Values estimated by a neural network for possibly hypothetical materials (not calculations):

With ML-DFT (r2SCAN), we obtain for Si3N4 (space group I-43d) a static dielectric constant ε0 of 8.2. With ML-r2SCAN+rVV10, we obtain for the (0001) surface of TlAcSe2 (space group R-3m) an ionization potential of 4.66 eV. With ML-r2SCAN+rVV10, we obtain for a neutral tellurium vacancy in Al3InTe6 (space group #144) (Te-rich regime) a formation enthalpy of 1.76 eV. Calculations on melt-quenched amorphous LaHfOx (La:Hf = 93:7) with ML-r2SCAN+rVV10 (remark: a learned potential made the glass) yield a Young's modulus E of 80 GPa. Calculations on the Ga (010)–Al-ended 211 MAX-structured Ti2AlC (0001) interface with ML-r2SCAN+rVV10 (remark: this method failed a lab check) yield a work of separation of 2.06 J/m2. Calculations on the NiAl (110)–ML PdSe2 interface with ML-r2SCAN+rVV10 with HSE06 band edges (remark: this method failed a lab check) yield an n-type Schottky barrier of 1.02 eV. Calculations on the Au (111)–ML GeSe interface with ML-r2SCAN+rVV10 yield an unrelaxed work of adhesion of 0.89 J/m2. Calculations on Ba2Ga4P2O13 (space group P1) with ML-DFT (r2SCAN) yield a predicted bandgap of 4.35 eV. Calculations on AuCd2ZnN8 (space group #7) with ML-HSEsol yield an optical dielectric constant of 4.92. Calculations on the (101) surface of Pt4Cu3Sn (space group I4/mmm) with ML-DFT (r2SCAN) yield a work function of 4.83 eV. Calculations on MgCa4S5 (10-17) (space group #166) (from the bulk band edges) with ML-hybrid DFT (HSE06) yield an ionization potential of 5.44 eV. Calculations on GaNb2Np2 (100) (space group #5) with an ML model of the study of adsorption in HSE06+D4 (starting from r2SCAN's structures) yield an E_ads(H) from HSE06+D4 of -0.97 eV.